ML-r2SCAN+rVV10 gives MgW3Se5S3 (R3m) a cell volume per atom of 20 A^3/atom.

ML-r2SCAN predicts that Y3MgRh8 (R3m) has a ρ × λ (best axis) of 14 ×10⁻¹⁶ Ω m².